None of the values below was calculated or measured; each is a machine-learned estimate of what the named method would yield. Some random noise has been added.

With exchange and correlation described by ML-HSE06, the binding energy (energy released when two neutral defects form a neutral pair) for the F_i defect directly beside Pd occupying one Hf site in monoclinic HfO2 is 1.27 eV.
For wurtzite ZnO containing a single S atom replacing O and the Cr_i defect as nearest neighbours, the ML-HSE06 association energy (energy released on pairing, with all species neutral) is about 0.3 eV.
Result for the Cr interstitial paired with H at a site normally held by O at nearest-neighbour distance in Ga2O3, ML-HSE06 level, complex binding energy (sum of the two neutral formation energies minus that of the neutral pair): 2.15 eV.
The predicted pair binding energy for the F interstitial and interstitial N in adjacent positions in the ZnTe (F-43m) lattice (remark: all defects neutral), using ML-HSE06, is 1.6 eV.
For a single Br atom replacing O immediately neighbouring Li at an interstitial site in InGaZnO4 (P2/m) (remark: all defects neutral), the defect-pair binding energy expected from ML-HSE06 is -0.6 eV.
The neutral-state binding energy obtained with ML-HSE06 for a single Cr atom replacing In and an extra Ru atom between lattice sites side by side in In0.5Ga0.5As, with In and Ga in alternate (001) planes (the real alloy is mostly random) is about 0.9 eV.
The ML-HSE06 data give the defect-pair binding energy (all species neutral, positive for attraction) for one Cd atom in place of a host B atom directly beside an extra Cr atom between lattice sites in cubic BN as about 4.3 eV.
In this work, the binding energy (cost of moving the two defects far apart, all species neutral) for monolayer WS2 with the Mo-on-W substitution sitting right next to an added Li atom on top of the layer at the ML-HSE06 level is 2.0 eV.
For a system consisting of substitutional Br on the Se site directly beside Cd substituting for Zn in ZnSe (remark: all defects neutral), the ML-HSE06 binding energy is 0.8 eV.
With exchange and correlation described by ML-HSE06, the neutral-pair binding energy (positive when the pair is more stable than its separate neutral parts) for a pair of adjacent defects in bixbyite Sc2O3 comprising one Pd atom in place of a host Sc atom and the Cu interstitial is 2.30 eV.
Here the binding energy (cost of moving the two defects far apart, all species neutral) for a single Cl interstitial next to one Mo atom in place of a host Sn atom in SnO2 (P42/mnm) is given by ML-HSE06 as about 1.53 eV.
For the defect-pair binding energy (all species neutral, positive for attraction) for an adsorbed Cr atom in the first coordination shell of the Pd_W substitutional defect in monolayer WS2, the ML-HSE06 value is 5.0 eV.
